These calculated values have been blurred a little, so none is exact.

Checked the approximate DFT-HSE06 partition energy (inside Ge less inside Si) for Se_Ge or Se_Si at the Ge/Si(110) interface (1.59×10¹⁴/cm²) and got -0.2 eV.
Checked the approximate r2SCAN+rVV10 with HSE06 band edges hole barrier from the lower sheet into the upper for a bilayer with Mo0.25W0.75Te2 on top of HfSSe (remark: unreliable, as it has next to no gap; this method failed a lab check: barrier for holes) and got -1.58 eV.
In the case of As on Si's site next to a vacancy of Si in diamond cubic Si (Fd-3m), the binding energy (positive if they attract) (between neutral defects) from approximate DFT-HSE06 is about 1.84 eV.
The predicted conduction offset (film less substrate) for Pnma YCuS2(100) on P-4m2 HgCdTe2(001) [zincblende (100)], using approximate r2SCAN+rVV10 with HSE06 band edges, is about 0.96 eV.
Evaluating the segregation energy from the bulk for sample 3 of the junction between Si0.5Ge0.5 and amorphous Ti0.62(Si,Ge)0.38 with S in place of Ge (atomic layer 3, site 3, first coordination shell: 1 Ti, 1 Ge, 2 Si) with approximate HSE06 (VASP, unrelaxed) gives about -1.7 eV.
Within the approximate DFT-HSE06 approximation, the transition level below conduction band (0/-2) for Hf on Zr's site next to interstitial O in monoclinic ZrO2 (P21/c) takes the value 2.67 eV.
